Estimated by a model fitted to DFT

Task: estimate the ML-estimated HSE06 result for Sn on Ga's site next to Ti on Ga's site in wurtzite GaN (P63mc) (remark: shallow levels aren't counted).
Answer: (2+/1+) defect level above the top of the valence band 2.39 eV

Task: estimate the ML-predicted HSE06 result for the Co_{i}–N_{i} center in alpha-quartz germania (remark: shallow levels aren't counted).
Answer: (1+/0) defect level above the top of the valence band 3 eV

Task: estimate the ML-predicted HSE06 result for the Ti_{Ce}–W_{Ce} center in ceria (cerium dioxide) (Fm-3m) (remark: shallow levels aren't counted).
Answer: (1+/0) defect level above the top of the valence band 3.04 eV

Q: What does ML-predicted HSE06 give for the Al_{Mg}–F_{i} center in magnesia (remark: shallow levels aren't counted)?
A: The (1+/0) defect level above the top of the valence band is 0.69 eV.

Task: estimate the surrogate HSE06 result for La on Zr's site next to interstitial Li in HfZrO4 (Pc) (an ordered alloy) (remark: shallow levels aren't counted).
Answer: (1+/0) defect level above the top of the valence band 0.62 eV

Q: What does ML-predicted HSE06 give for the Sn_{Al}–Ti_{Al} center in alpha-aluminum oxide (R-3c) (remark: shallow levels aren't counted)?
A: The (1+/0) defect level above the top of the valence band is 5.48 eV.

Task: estimate the surrogate HSE06 result for the Mg_{Zn}–Si_{O} center in zinc(II) oxide (remark: shallow levels aren't counted).
Answer: (2+/1+) defect level above the top of the valence band 1.04 eV

Task: estimate the estimated HSE06 result for Ta on Al's site next to interstitial Na in zinc-blende AlAs (F-43m) (remark: shallow levels aren't counted).
Answer: (3+/2+) defect level above the top of the valence band 0.52 eV

Q: What does surrogate HSE06 give for La on Zr's site next to interstitial vanadium (V, which isn't a vacancy) in monoclinic ZrO2 (P21/c) (remark: shallow levels aren't counted)?
A: The (3+/2+) defect level above the top of the valence band is 0.26 eV.

Task: estimate the ML-HSE06 result for the Be_{Si}–Mg_{C} center in 4H-silicon carbide (P63mc) (remark: shallow levels aren't counted).
Answer: (2+/1+) defect level above the top of the valence band 0.57 eV

Q: What does ML-HSE06 give for the Ga_{N}–Hf_{Si} center in beta-silicon nitride (remark: shallow levels aren't counted)?
A: The (3+/2+) defect level above the top of the valence band is 0.2 eV.

Q: What does ML-estimated HSE06 give for the Se_{Si}–Fe_{i} center in silicon (remark: shallow levels aren't counted)?
A: The (2+/1+) defect level above the top of the valence band is 0.47 eV.

Task: estimate the surrogate HSE06 result for the Lu_{Si}–F_{i} center in alpha-quartz silicon dioxide (remark: shallow levels aren't counted).
Answer: (1-/2-) defect level above the top of the valence band 3.5 eV

Q: What does ML-HSE06 give for the Mg_{Al}–N_{i} center in aluminum nitride (remark: shallow levels aren't counted)?
A: The (2-/4-) defect level above the top of the valence band is 5.42 eV.

Task: estimate the ML-predicted HSE06 result for the Hf_{Ti}–W_{Ti} center in anatase titania (remark: shallow levels aren't counted).
Answer: (2+/1+) defect level above the top of the valence band 3.18 eV

Task: estimate the surrogate HSE06 result for the Ge_{Hf}–K_{Hf} center in zircon-type hafnium orthosilicate (remark: shallow levels aren't counted).
Answer: (1-/2-) defect level above the top of the valence band 1.96 eV

Task: estimate the ML-predicted HSE06 result for the Al_{Ga}–Fe_{Zn} center in IGZO (P2/m) (an ordered alloy) (remark: shallow levels aren't counted).
Answer: (1+/0) defect level above the top of the valence band 2.16 eV

Q: What does surrogate HSE06 give for the Ta_{Al}–H_{i} center in rhombohedral LAO (R-3c) (remark: shallow levels aren't counted)?
A: The (0/1-) defect level above the top of the valence band is 5.12 eV.

Q: What does estimated HSE06 give for the Mg_{Ti}–W_{Sr} center in antiferrodistortive STO (remark: shallow levels aren't counted)?
A: The (1+/0) defect level above the top of the valence band is 2.33 eV.

Task: estimate the ML-predicted HSE06 result for the Na_{Mo}–Ta_{Mo} center in 2H-molybdenum disulphide (remark: shallow levels aren't counted).
Answer: (1-/2-) defect level above the top of the valence band 0.47 eV

Q: What does ML-HSE06 give for Cl on O's site next to Zn on Sn's site in rutile SnO2 (P42/mnm) (remark: shallow levels aren't counted)?
A: The (3+/1+) defect level above the top of the valence band is 0.36 eV.

Q: What does surrogate HSE06 give for Lu on Hf's site next to Na on Hf's site in HfO2 (Pca21) (remark: shallow levels aren't counted)?
A: The (0/1-) defect level above the top of the valence band is 0.97 eV.

Task: estimate the estimated HSE06 result for the V_{As}–Mn_{i} center in cubic boron arsenide (F-43m) (remark: shallow levels aren't counted).
Answer: (1+/0) defect level above the top of the valence band 0.39 eV

Task: estimate the surrogate HSE06 result for the W_{Si}–V_{Zr} center in zircon-type ZrSiO4 (remark: shallow levels aren't counted).
Answer: (2+/1+) defect level above the top of the valence band 0.74 eV

Q: What does ML-estimated HSE06 give for K on W's site next to Nb on W's site in 2H-WSe2 (P63/mmc) (remark: shallow levels aren't counted)?
A: The (0/1-) defect level above the top of the valence band is 0.55 eV.

Q: What does surrogate HSE06 give for C on O's site next to P on In's site in bixbyite In2O3 (Ia-3) (remark: shallow levels aren't counted)?
A: The (6+/5+) defect level above the top of the valence band is 1.37 eV.

Task: estimate the ML-predicted HSE06 result for a complex of a Mg-for-Sn substitution and a Re-for-Sn substitution in romarchite (SnO) (remark: shallow levels aren't counted).
Answer: (1+/0) defect level above the top of the valence band 0.45 eV

Q: What does estimated HSE06 give for the La_{C}–C_{i} center in carbon (Fd-3m) (remark: shallow levels aren't counted)?
A: The (2+/1+) defect level above the top of the valence band is 0.84 eV.

Task: estimate the ML-HSE06 result for Al on W's site next to interstitial N in 2H-WS2 (P63/mmc) (remark: shallow levels aren't counted).
Answer: (0/2-) defect level above the top of the valence band 0.47 eV

Q: What does estimated HSE06 give for Re on In's site next to interstitial Li in CuAu-I ordered InGaAs2 (P-4m2) (an ordered alloy) (remark: shallow levels aren't counted)?
A: The (2+/1+) defect level above the top of the valence band is 0.2 eV.

Q: What does estimated HSE06 give for the Na_{Zn}–V_{Zn} center in zinc(II) selenide (remark: shallow levels aren't counted)?
A: The (2-/3-) defect level above the top of the valence band is 1.31 eV.

Task: estimate the estimated HSE06 result for the W_{Sc}–Cr_{i} center in C-type scandia (remark: shallow levels aren't counted).
Answer: (4+/3+) defect level above the top of the valence band 2.15 eV